compound  space group  method  frequency of the most intense IR-active phonon [cm⁻¹]
Gd₃MgCrS₇  P1̄  ML-r2SCAN and HSE06  217
Ca₂CoMoO₆  Fm3̄m  ML-r2SCAN+U and HSE06  543
La₃PoO₃  C2/m  ML-DFT (r2SCAN)  278
Ba₉Ca₂CdIr₃O₁₈  P1̄  ML-PBEsol+U  504
Li2Co3V2O8(OH)2  C2/m  ML-r2SCAN+U and HSE06  1515
Ba₂AgWO₆  C2/m  ML-r2SCAN and HSE06  529
ErZr2ScO8  I-4m2  ML-r2SCAN+U and HSE06  419
monazite praseodymium phosphate  -  ML-DFT (r2SCAN)  1061